ML-r2SCAN+rVV10 with HSE06 band edges predicts that the Cu vacancy (VCu) in NbAl$_2$Cu$_3$Te$_5$Se$_4$ (P$\bar{4}$3m) (at the defect's most favorable μ limit) (remark: further charges may be stable) has a formation energy ΔE$_f$ with the Fermi level at the center of the bandgap of 0.50 eV. ML-r2SCAN+rVV10 gives a (011) slab of Rb$_2$ZnI$_4$ (P2$_1$/m) (from the bulk band edges) an E$_{vac}$ − E$_{VBM}$ of 5.70 eV. ML-r²SCAN gives a (1$\bar{1}$0) slab of ordered Mg$_{0.0625}$Cd$_{0.9375}$GeAs$_{0.5}$P$_{1.5}$ (P1) a surface energy γ of 0.70 J m⁻². ML-r2SCAN+rVV10 predicts that one actinium and one neodymium atom with their lattice sites swapped in Ac$_2$Nd$_2$H (P4/mmm) (charge: 0) has a formation energy of a pair of neighbouring anti-site defects of 0.01 eV. ML-r2SCAN with HSE06 band edges predicts that Lu5Si3 on 3C-SiC(001) (remark: this method failed a lab check) has an E$_c$ − E$_F$ at the interface of 0.34 eV. ML-r2SCAN+rVV10 gives melt-quenched amorphous Ta–Sr–Hf–O (22.6 at.% Ta, 8.1 at.% Sr, 1.6 at.% Hf and 67.7 at.% O) (remark: a learned potential made the glass) a density of 7.13 g cm⁻³. ML-HSE06 predicts that C11H10Br4N2Pd (P-1) has a predicted energy gap of 2.81 eV. ML-r2SCAN with hybrid band edges gives the a-Si$_{0.7}$Al$_{0.3}$O$_{1.13}$N$_{0.48}$–MoS$_2$ monolayer interface (remark: a learned potential made the glass; this method failed a lab check) a conduction band offset (Si$_{0.7}$Al$_{0.3}$O$_{1.13}$N$_{0.48}$ relative to MoS$_2$) of 2.47 eV. ML-r2SCAN+rVV10 gives ordered ZnTe$_{0.5}$Se$_{0.5}$ (P$\bar{4}$m2) an average lattice thermal conductivity κ$_L$ at 300 K without isotope scattering (Boltzmann transport equation, r2SCAN) of 13.9 W m⁻¹ K⁻¹. ML-r2SCAN and r2SCAN+rVV10 predicts that GeSb$_2$ (Pbam) has a high-frequency dielectric constant of 16.6. ML-r²SCAN gives SrY$_6$ZnSe$_7$O$_4$ (P2) a hole effective mass m$_p$* of 0.90 mₑ. ML-r2SCAN on a learned potential's paths predicts that Fe vacancy hopping in Fe$_3$Si (Pm$\bar{3}$m) (path: the easiest) has an activation barrier for hopping of 1.01 eV.